Machine-learning estimates, not calculations

Al2O3 [C2/m], Ta migration by the interstitial mechanism, θ-phase, charge 0
functional: surrogate DFT-r2SCAN
migration barrier: 0.7 eV

tetragonal zirconia, interstitial germanium (Geᵢ) diffusion, charge state +4
functional: ML-predicted DFT-r2SCAN
migration barrier: 2.52 eV

bixbyite scandium oxide, interstitial germanium (Geᵢ) diffusion, charge state +4
functional: estimated DFT-HSE06
migration barrier: 2 eV

ZrSiO4 [I41/amd], In migration by the interstitial mechanism, zircon-type, charge +1
functional: ML-predicted DFT-r2SCAN
migration barrier: 0.17 eV

α-quartz silica, interstitial copper (Cuᵢ) diffusion, charge state 0
functional: ML-DFT-r2SCAN
migration barrier: 0.13 eV

HfO2 [Pca21], In migration by the interstitial mechanism, polar orthorhombic, charge +3
functional: ML-DFT-r2SCAN
migration barrier: 2.15 eV

gallium phosphide, interstitial antimony (Sbᵢ) diffusion, charge state -1
functional: ML-predicted DFT-r2SCAN
migration barrier: 0.9 eV

LaAlO3 [R-3c], Bi migration by the interstitial mechanism, rhombohedral, charge +5
functional: ML-estimated DFT-r2SCAN
migration barrier: 2.8 eV

ordered zincblende In₀.₅Ga₀.₅As, interstitial lutetium (Luᵢ) diffusion, charge state +3
functional: ML-DFT-r2SCAN
migration barrier: 1.32 eV

zinc telluride, interstitial cobalt (Coᵢ) diffusion, charge state +2
functional: ML-predicted DFT-HSE06
migration barrier: 0.49 eV

zinc selenide, interstitial scandium (Scᵢ) diffusion, charge state +1
functional: surrogate DFT-HSE06
migration barrier: 1.08 eV

cadmium telluride, diffusion of cadmium-site silicon via cadmium vacancies, charge state -2
functional: surrogate DFT-HSE06
migration barrier: 1.83 eV

AlN [P63mc], As migration by the interstitial mechanism, wurtzite, charge +1
functional: ML-predicted DFT-HSE06
migration barrier: 1.38 eV

bulk 2H-tungsten disulfide, interstitial chromium (Crᵢ) diffusion, charge state +3
functional: ML-predicted DFT-r2SCAN
migration barrier: 1.41 eV

rocksalt tantalum carbide, diffusion of carbon-site copper via carbon vacancies
functional: ML-predicted DFT-r2SCAN
migration barrier: 3.78 eV

gallium nitride, interstitial tin (Snᵢ) diffusion, charge state 0
functional: ML-DFT-r2SCAN
migration barrier: 1.3 eV

GeO2 [P42/mnm], Ca migration by the vacancy mechanism, rutile, on Ge's site, paired with a vacancy of Ge, charge -6
functional: ML-DFT-HSE06
migration barrier: 2.52 eV

fluorite-type calcium fluoride, interstitial molybdenum (Moᵢ) diffusion, charge state 0
functional: ML-DFT-r2SCAN
migration barrier: 1.51 eV

4H-silicon carbide, diffusion of silicon-site nitrogen via silicon vacancies, charge state +2
functional: ML-estimated DFT-r2SCAN
migration barrier: 6.82 eV

silicon, interstitial niobium (Nbᵢ) diffusion, charge state 0
functional: ML-estimated DFT-HSE06
migration barrier: 2.31 eV

BN [F-43m], Cr migration by the interstitial mechanism, zinc-blende, charge +2
functional: ML-estimated DFT-HSE06
migration barrier: 2.55 eV

indium phosphide, interstitial rhenium (Reᵢ) diffusion, charge state +3
functional: estimated DFT-r2SCAN
migration barrier: 1.56 eV

GaAs [F-43m], Mn migration by the vacancy mechanism, zinc-blende, on Ga's site, paired with a vacancy of Ga, charge -4
functional: ML-DFT-r2SCAN
migration barrier: 1.97 eV

garnet YAG, diffusion of oxygen-site sulfur via oxygen vacancies, charge state +2
functional: surrogate DFT-r2SCAN
migration barrier: 1.83 eV

niobium, diffusion of niobium-site magnesium via niobium vacancies
functional: surrogate DFT-r2SCAN
migration barrier: 0.89 eV

SnO2 [P42/mnm], Cr migration by the interstitial mechanism, rutile, charge +2
functional: ML-estimated DFT-r2SCAN
migration barrier: 0.76 eV

tetragonal tin monoxide, interstitial vanadium diffusion, charge state +2
functional: ML-estimated DFT-r2SCAN
migration barrier: 0.9 eV

cuprite cuprous oxide, interstitial gold (Auᵢ) diffusion, charge state +1
functional: estimated DFT-r2SCAN
migration barrier: 0.47 eV

MgO [Fm-3m], C migration by the vacancy mechanism, rock-salt, on O's site, paired with a vacancy of O, charge +2
functional: ML-estimated DFT-r2SCAN
migration barrier: 2.85 eV